{"compound": "Hf3Ca4O10", "space_group": "I4/mmm, no. 139", "method": "ML-r²SCAN+rVV10", "total (electronic + ionic) dielectric constant": 50.4}
{"compound": "CuRh2O4", "space_group": "Fd-3m", "method": "ML-DFT-r2SCAN", "total (electronic + ionic) dielectric constant": 19.6}
{"compound": "WNiHoNaO6", "space_group": "P3, no. 143", "method": "ML-r²SCAN+U and HSE06", "total (electronic + ionic) dielectric constant": 16.7}
{"compound": "GdGaO3", "space_group": "R-3c", "method": "ML-r²SCAN and HSE06", "total (electronic + ionic) dielectric constant": 31.9}
{"compound": "Sr4Sb2O", "space_group": "I-42d", "method": "ML-r²SCAN and r²SCAN+rVV10", "total (electronic + ionic) dielectric constant": 17.8}
{"compound": "Ga2Cr3ZnO10", "space_group": "Pc, no. 7", "method": "ML-PBEsol+U", "total (electronic + ionic) dielectric constant": 28.1}
{"compound": "Ca2Gd7Lu2As7O26", "space_group": "P21/c", "method": "ML-DFT-r2SCAN", "total (electronic + ionic) dielectric constant": 14.7}
{"compound": "Ra4BaAs2SO", "space_group": "I4mm, no. 107", "method": "ML-r²SCAN and r²SCAN+rVV10", "total (electronic + ionic) dielectric constant": 30.7}
{"compound": "Rh4Co2Sr3Se12", "space_group": "P-1, no. 2", "method": "ML-DFT-r2SCAN", "total (electronic + ionic) dielectric constant": 21.6}
{"compound": "SnBa3O", "space_group": "Pnma, no. 62", "method": "ML-r²SCAN and r²SCAN+rVV10", "total (electronic + ionic) dielectric constant": 31.3}
{"compound": "NbAl2CsO6", "space_group": "I4_1/a, no. 88", "method": "ML-DFT-HSE06", "total (electronic + ionic) dielectric constant": 7.7}
{"compound": "ScMgYO4", "space_group": "Pnma, no. 62", "method": "ML-DFT-r2SCAN", "total (electronic + ionic) dielectric constant": 20.0}